Calculated results with some random noise added

zircon, ZrSiO4, F on O's site next to F on O's site by approximate HSE06 (remark: F_O–F_O(0) has rearranged away from the named sites; the host may rearrange around F_O–F_O(0); the host may rearrange around F_O(-1)) → energy lowering upon pairing, F_O(-1) + F_O(+1) → F_O–F_O(0) 0.87 eV
monoclinic HfO2 (space group P21/c), Nb in place of one Hf atom beside a La_Hf substitution by approximate HSE06 → reaction energy gain for La_Hf(0) + Nb_Hf(+1) → La_Hf–Nb_Hf(+1) 0.46 eV
bixbyite In2O3, Al_In substitution next to substitutional N on the O sublattice by approximate HSE06 (remark: the host may rearrange around Al_In–N_O(+3)) → energy of the +3/+2 transition above the valence band top 1.59 eV
α-Al2O3, complex of substitutional calcium on the aluminum sublattice and a nitrogen atom occupying an oxygen site by approximate HSE06 (remark: the host may rearrange around Ca_Al–N_O(+2)) → pair binding energy (Ca_Al(0) + N_O(+2) → Ca_Al–N_O(+2)) 2.81 eV
wurtzite AlN, Y on Al's site next to interstitial N by approximate HSE06 → complex binding energy, Y_Al(0) + N_i(-1) → Y_Al–N_i(-1) 0.39 eV
β-Ga2O3 (space group C2/m), Hf_Ga-O_i complex by approximate HSE06 → stabilization energy of the pair in Hf_Ga(+1) + O_i(-2) → Hf_Ga–O_i(-1) 2.3 eV
4H-SiC, N_C-Si_C pair by approximate HSE06 (remark: at or just beyond a band edge in HSE06) → (+2/+1) level measured from the valence band maximum 0.44 eV
hcp Ti, Si(Ti) diffusing via V(Ti) by approximate r2SCAN → migration barrier (within the (0 0 1) plane) 0.7 eV
h-BN (space group P63/mmc), complex of C replacing a N atom and Mg in place of one B atom by approximate HSE06 → position of the +1/0 level above the VBM 1.43 eV
rhombohedral LaAlO3, mobile interstitial F with charge +1 by approximate r2SCAN (remark: r2SCAN's barrier changed by +0.34 eV from the smaller supercell to the larger, so it may not be converged in the cell's size; At the highest saddle the closed shell isn't the lowest electronic state) → migration energy (within the (0 0 1) plane) 2.65 eV
wurtzite ZnO (space group P63mc), extra, interstitial Li atom beside a Mg_Zn substitution by approximate HSE06 → neutral complex dissociation energy 0.2 eV
BAs (space group F-43m), interstitial Ar atom with charge 0, zinc-blende by approximate HSE06 → migration barrier (in all three dimensions) 1.79 eV
bixbyite Sc2O3, H_i defect adjacent to Si at a site normally held by Sc by approximate HSE06 → complex binding energy for total charge -2 -0.14 eV
fluorite CaF2, V_Ca-H_i pair by approximate HSE06 (remark: v_Ca–H_i(-3) may not be converged) → transition level for -1/-3 relative to the VBM 6.62 eV
SiGe, ordered as zinc blende (the real alloy is random), nearest-neighbor pair of a missing Si atom and a C atom occupying a Si site by approximate HSE06 (remark: C_Si–v_Si(-2) can rearrange into a lower defect; C_Si–v_Si can rearrange into a lower defect) → transition level above valence band (-1/-2) 0.35 eV
α-quartz SiO2, complex of Al substituting for Si and a S atom occupying an O site by approximate HSE06 → binding energy (positive if they attract) (Fermi level at the conduction band's bottom) 0 eV
HfZrO4 (space group Pc), Al substituting for Hf paired with a Ti atom occupying a Hf site, an ordered alloy by approximate HSE06 (remark: Al_Hf–Ti_Hf(+1) can rearrange into a lower defect; Al_Hf–Ti_Hf can rearrange into a lower defect; the host may rearrange around Al_Hf–Ti_Hf(+1)) → transition level above valence band (+1/0) 0.66 eV